Neural-network predictions for known or invented materials.

Calculations on HfKO6WY (I41/amd, #141) with ML-DD-r2SCANH with spin-orbit coupling yield an estimated band gap of 2.01 eV.

Calculations on N2SrTi (Pmmn, #59) with ML-HSE06 yield an estimated band gap of 1.85 eV.

Calculations on CuGdLaO6Ti (P-1, #2) with ML-HSE06 yield an estimated band gap of 3.35 eV.

Calculations on Ra4P2O (I4/mmm) with ML-HSE06 yield an estimated band gap of 1.18 eV.

With ML-HSE06, we obtain for Cs2FeW3O12 (Pm) an estimated band gap of 1.71 eV.

Calculations on La4O12Zr3 (P-1, #2) with ML-HSE06 yield an estimated band gap of 5.50 eV.

Calculations on B15BeCu17Ga2Se35 (P-1, #2) with ML-HSE06 yield an estimated band gap of 2.12 eV.

With ML-HSE06, we obtain for Cu2O6TcW (R-3, #148) an estimated band gap of 1.25 eV.

With ML-HSE06, we obtain for O11PbS5 (C2/c, #15) an estimated band gap of 4.54 eV.

With ML-HSE06, we obtain for Ac2HfO5 (Pm, #6) an estimated band gap of 4.78 eV.

With ML-HSE06, we obtain for C3IrO24P6Sn2 (R3, #146) an estimated band gap of 1.77 eV.

With ML-HSE06, we obtain for GaInBi (Cmcm) an estimated band gap of 0.00 eV.

With ML-HSEsol, we obtain for Cd3GaMg8Se12 (P1, #1) an estimated band gap of 1.22 eV.

Calculations on RbVF4·2H2O (C2/c, #15) with ML-HSE06 yield an estimated band gap of 3.80 eV.

With ML-HSE06, we obtain for AuLaO2 (R-3m, #166) an estimated band gap of 3.73 eV.

Calculations on Ga7LiO20S2Sc2 (C2/c, #15) with ML-HSE06 yield an estimated band gap of 5.34 eV.